{"formula": "amorphous As–Sb–Se (22 at.% As, 38 at.% Sb and 40 at.% Se)", "xc": "ML-r2SCAN+rVV10", "remark": "a learned potential made the glass", "Young's modulus E [GPa]": 22.4}
{"formula": "As2Ge8La5Lu5", "sg": "P2/m, monoclinic", "xc": "ML-DFT (r2SCAN)", "G [GPa]": 46.3}
{"formula": "B9CuH13N4S4", "sg": "P-1, triclinic", "xc": "ML-r2SCAN+rVV10", "m_e* [m_e]": 14.8}
{"formula": "GeLi", "sg": "P2/m, monoclinic", "xc": "ML-DFT (r2SCAN)", "bulk resistivity at room temperature [μΩ cm]": 25.8}